Estimates, from a fitted model

For each compound: ML-estimated hardness H [GPa]; ML-estimated thermal conductivity [W/(cm K)]
Ir19H18, 6.3, 0.500
SiAg8O6, 2.26, 0.0107
CeCo3B, 8.4, 0.063
CeW2C2 (Cmcm), 11.2, 0.191
Zr5Ge1.46Ru1.54, 8.9, 0.100
GdMnCl3, 1.63, 0.0105
NdRh3N, 4.78, 0.178
TiFeNiGe, 6.6, 0.083
AgCaZn2F7, 2.42, 0.0138
TaIn0.2Nb0.8VMoP, 8.9, 0.091
N3Sc3.6Y0.4, 10.6, 0.304
Ni17Ge4, 4.09, 0.251
As2Pd5, 3.42, 0.104
Zr0.94Y0.06O1.926, 11.8, 0.0426
AlSiMn, 7.4, 0.099
CaMn4Ho2Si4Ge2, 8.1, 0.0270
promethium(III) sulfide, 3.38, 0.0205
TiSeAs, 4.71, 0.0309
CTi0.7V0.3, 32.3, 0.269
AlAu3, 2.56, 0.318
CrCoCuB, 8.3, 0.078
La0.27Ho2.73TaO7, 8.9, 0.0115
Na3GaAu, 1.49, 0.277
Sb2Te2PbO2 (R-3m), 1.04, 0.0078